Surrogate-model predictions (not calculations)

Q: What does an ML model of a dielectric-dependent hybrid + SOC give for β-AlGaO3/β-Ga1.25Al0.75O3 on β-Al0.25In0.25Ga1.5O3(010) (remark: this method failed a lab check)?
A: The electron barrier from the first layer into the second is -0.30 eV.

Task: estimate the ML model of a dielectric-dependent hybrid + SOC result for PbGeO3/SrHfO3 on NdGaO3(001) (remark: this method failed a lab check).
Answer: electron barrier from the first layer into the second 3.95 eV

Task: estimate the ML model of a dielectric-dependent hybrid + SOC result for SrGe0.5Sn0.5O3/PbGe0.75Hf0.25O3 on NaTaO3(001) (remark: this method failed a lab check).
Answer: electron barrier from the first layer into the second 0.56 eV

Q: What does an ML model of a dielectric-dependent hybrid + SOC give for LaLu0.75Sc0.25O3/SrTi0.75Hf0.25O3 on Ba0.5Sr0.5HfO3(001) (remark: this method failed a lab check)?
A: The electron barrier from the first layer into the second is -3.07 eV.

Q: What does an ML model of a dielectric-dependent hybrid + SOC give for β-Al0.5In0.25Ga1.25O3/β-Al1.25In0.5Ga0.25O3 on β-In0.25Ga1.75O3(010) (remark: this method failed a lab check)?
A: The electron barrier from the first layer into the second is 0.22 eV.

Task: estimate the ML model of a dielectric-dependent hybrid + SOC result for β-AlGa0.75In0.25O3/β-Al0.5In0.25Ga1.25O3 on β-Ga2O3(010) (remark: this method failed a lab check).
Answer: electron barrier from the first layer into the second -0.40 eV

Task: estimate the ML model of a dielectric-dependent hybrid + SOC result for PbHfO3/CaHfO3 on LaAl0.25In0.75O3(001) (remark: this method failed a lab check).
Answer: electron barrier from the first layer into the second 2.14 eV

Task: estimate the ML model of a dielectric-dependent hybrid + SOC result for AgNbO3/SrTiO3 on La0.5Y0.5Ga0.25Sc0.75O3(001) (remark: this method failed a lab check).
Answer: electron barrier from the first layer into the second 0.66 eV

Task: estimate the ML model of a dielectric-dependent hybrid + SOC result for LaY0.75Al0.25O3/BaZrO3 on LaSc0.25In0.75O3(001) (remark: this method failed a lab check).
Answer: electron barrier from the first layer into the second -1.82 eV

Task: estimate the ML model of a dielectric-dependent hybrid + SOC result for CaTi0.25Sn0.75O3/Pb0.5Sr0.5HfO3 on LaGa0.75Sc0.25O3(001) (remark: this method failed a lab check).
Answer: electron barrier from the first layer into the second -0.04 eV

Task: estimate the ML model of a dielectric-dependent hybrid + SOC result for BiGaO3/KTaO3 on SrSnO3(001) (remark: this method failed a lab check).
Answer: electron barrier from the first layer into the second -0.01 eV

Task: estimate the ML model of a dielectric-dependent hybrid + SOC result for LaInO3/Sr0.5Ba0.5ZrO3 on BaHf0.25Ti0.75O3(001) (remark: this method failed a lab check).
Answer: electron barrier from the first layer into the second 0.03 eV

Task: estimate the ML model of a dielectric-dependent hybrid + SOC result for KNb0.5Sb0.5O3/BaSn0.5Ti0.5O3 on NdScO3(001) (remark: this method failed a lab check).
Answer: electron barrier from the first layer into the second 0.76 eV

Task: estimate the ML model of a dielectric-dependent hybrid + SOC result for β-In0.25Ga1.75O3/β-Al0.75In0.5Ga0.75O3 on β-Sc2O3(−201) (remark: this method failed a lab check).
Answer: electron barrier from the first layer into the second 0.25 eV

Task: estimate the ML model of a dielectric-dependent hybrid + SOC result for β-LuInO3/β-In0.5Al0.5GaO3 on β-Al1.25In0.25Ga0.5O3(010) (remark: this method failed a lab check).
Answer: electron barrier from the first layer into the second -0.21 eV

Task: estimate the ML model of a dielectric-dependent hybrid + SOC result for Ca0.5Ba0.5SnO3/K0.5Na0.5Ta0.25Nb0.75O3 on PbSnO3(001) (remark: this method failed a lab check).
Answer: electron barrier from the first layer into the second -0.23 eV

Q: What does an ML model of a dielectric-dependent hybrid + SOC give for Ba0.5Sr0.5Hf0.25Sn0.75O3/SrTiO3 on BaSn0.5Ti0.5O3(001) (remark: this method failed a lab check)?
A: The electron barrier from the first layer into the second is -0.83 eV.

Task: estimate the ML model of a dielectric-dependent hybrid + SOC result for SrSnO3/BaSn0.25Hf0.75O3 on PrScO3(001) (remark: this method failed a lab check).
Answer: electron barrier from the first layer into the second 2.14 eV

Q: What does an ML model of a dielectric-dependent hybrid + SOC give for β-In0.25Al0.75GaO3/β-Al1.25In0.25Ga0.5O3 on β-AlGaO3(001) (remark: this method failed a lab check)?
A: The electron barrier from the first layer into the second is 0.24 eV.

Q: What does an ML model of a dielectric-dependent hybrid + SOC give for Pb0.5Ba0.5ZrO3/AgTaO3 on NaTa0.25Sb0.75O3(001) (remark: this method failed a lab check)?
A: The electron barrier from the first layer into the second is -0.78 eV.

Task: estimate the ML model of a dielectric-dependent hybrid + SOC result for Ag0.5K0.5TaO3/Sr0.5Ca0.5Zr0.75Ti0.25O3 on LaGa0.25Sc0.75O3(001) (remark: this method failed a lab check).
Answer: electron barrier from the first layer into the second 0.80 eV

Task: estimate the ML model of a dielectric-dependent hybrid + SOC result for PbSnO3/Ba0.5Sr0.5Zr0.75Sn0.25O3 on Ba0.5Sr0.5Zr0.75Sn0.25O3(001) (remark: this method failed a lab check).
Answer: electron barrier from the first layer into the second 2.08 eV

Q: What does an ML model of a dielectric-dependent hybrid + SOC give for PbSnO3/KTaO3 on SrHfO3(001) (remark: this method failed a lab check)?
A: The electron barrier from the first layer into the second is 0.12 eV.

Q: What does an ML model of a dielectric-dependent hybrid + SOC give for SrHfO3/LaAl0.25Sc0.75O3 on LaInO3(001) (remark: this method failed a lab check)?
A: The electron barrier from the first layer into the second is 0.26 eV.